Estimates for ideal, clean interfaces

ML-r2SCAN+rVV10 gives P-3m1 SrMg2Bi2(0001) on P3221 SiO2(01-11) a work of separation of 1.62 J m⁻².

ML-r2SCAN+rVV10 predicts that PrMg(110) (Pm-3m) on a ZrN(100) (Fm-3m) substrate has a work of separation of 1.89 J m⁻².

ML-r2SCAN+rVV10 predicts that LaRh2(111) (Fd-3m) on a VTc(110) (Pm-3m) substrate has a work of separation of 3.13 J m⁻².

ML-r2SCAN+rVV10 gives P-4m2 InGaAs2(001) [zincblende (100)] on Fd-3m C(100) a work of separation of 2.85 J m⁻².

ML-r2SCAN+rVV10 predicts that Ag(111) (Fm-3m) on a Hf3AlN(001) (Cmcm) substrate has a work of separation of 2.5 J m⁻².

ML-r2SCAN+rVV10 predicts that Ta-terminated 211 MAX-type Ta2AlC(0001) covered by Sc(0001) (remark: this method has passed no lab check, and failed one on pairs that react) has a work of separation of 3.75 J m⁻².

ML-r2SCAN+rVV10 predicts that Pm-3m MgAu(111) on Cmcm SrSn(111) has a work of separation of 1.51 J m⁻².

ML-r2SCAN+rVV10 gives Ba2ZnN2(110) (I4/mmm) on a TiCoSb(110) (F-43m) substrate a work of separation of 1.73 J m⁻².

ML-r2SCAN+rVV10 predicts that Fe2P-type Pd2Si(11−21) covered by Zn(0001) (remark: this method has passed no lab check, and failed one on pairs that react) has a work of separation of 1.97 J m⁻².

ML-r2SCAN+rVV10 predicts that I41md NbP(101) on I4/mmm HfH2(101) has a work of separation of 2.84 J m⁻².

ML-r2SCAN+rVV10 predicts that Pt3Ge2(100) (Pnma) on a Pd(110) (Fm-3m) substrate has a work of separation of 3.65 J m⁻².

ML-r2SCAN+rVV10 predicts that Ni3Si(110) (Pm-3m) on a TaS3(10-2) (P21/m) substrate has a work of separation of 2.21 J m⁻².

ML-r2SCAN+rVV10 predicts that TiC(100) (Fm-3m) on a Zr2Ni(101) (I4/mcm) substrate has a work of separation of 2.8 J m⁻².

ML-r2SCAN+rVV10 gives NbIr(110) (P4/mmm) on an Ir(111) (Fm-3m) substrate a work of separation of 5.8 J m⁻².

ML-r2SCAN+rVV10 gives Fm-3m Pb(100) on P42/mnm SnO2(100) (remark: this method failed a lab check: work of separation) a work of separation of 0.62 J m⁻².

ML-r2SCAN+rVV10 gives Ba2OTe(001) (P4/nmm) on a Zr3GeO8(001) (I-42m) substrate a work of separation of 0.65 J m⁻².

ML-r2SCAN+rVV10 gives ScS(100) (Fm-3m) on a CuAu3(100) (Pm-3m) substrate a work of separation of 1.75 J m⁻².

ML-r2SCAN+rVV10 gives VIr3(100) (Pm-3m) on a HfSi(110) (Pnma) substrate a work of separation of 4.83 J m⁻².

ML-r2SCAN+rVV10 gives IrO2(100) (P42/mnm) on a Na3P(10-10) (P63/mmc) substrate (remark: this method failed a lab check: work of separation) a work of separation of 2.03 J m⁻².

ML-r2SCAN+rVV10 predicts that C2/m Ni3Sn4(20-1) on Cmc21 Cs2S3(110) (remark: this method failed a lab check: work of separation) has a work of separation of 0.54 J m⁻².

ML-r2SCAN+rVV10 predicts that Cu2HgSiTe4(110) (I-42m) on an InAs(110) (F-43m) substrate has a work of separation of 0.69 J m⁻².

ML-r2SCAN+rVV10 gives Pm-3m SrTl(100) on Pm-3m ScPd3(100) a work of separation of 2.89 J m⁻².

ML-r2SCAN+rVV10 gives Sr-terminated orthorhombic perovskite-type SrZrO3(010) covered by Fe(110) (remark: this method failed a lab check: a work of adhesion's change between two substrates) a work of separation of 1.4 J m⁻².

ML-r2SCAN+rVV10 predicts that TaO2(100) (P42/mnm) on a CaMoO4(112) (I41/a) substrate (remark: this method failed a lab check: work of separation) has a work of separation of 1.22 J m⁻².

ML-r2SCAN+rVV10 gives LaMg(110) (Pm-3m) on an Ag(100) (Fm-3m) substrate a work of separation of 2.07 J m⁻².

ML-r2SCAN+rVV10 gives R3m InSe(0001) on Fm-3m Be2C(111) a work of separation of 0.32 J m⁻².

ML-r2SCAN+rVV10 gives TiRe(110) (Pm-3m) on a MoB(001) (I41/amd) substrate a work of separation of 5.88 J m⁻².

ML-r2SCAN+rVV10 gives Co2MnGa(110) (Fm-3m) on a PrScO3(100) (Pnma) substrate (remark: this method failed a lab check: work of separation) a work of separation of 2.04 J m⁻².

ML-r2SCAN+rVV10 gives TlBr(110) (Pm-3m) on a LuN(100) (Fm-3m) substrate a work of separation of 0.65 J m⁻².

ML-r2SCAN+rVV10 gives Cu(100) (Fm-3m) on a SrZnF4(001) (I41/a) substrate (remark: this method failed a lab check: work of separation) a work of separation of 0.55 J m⁻².

ML-r2SCAN+rVV10 gives Re(0001) (P63/mmc) on a BaNiO3(11-20) (P63/mmc) substrate (remark: this method failed a lab check: work of separation) a work of separation of 2.2 J m⁻².

ML-r2SCAN+rVV10 gives PbBrF(001) (P4/nmm) on a PbS(100) (Fm-3m) substrate a work of separation of 0.38 J m⁻².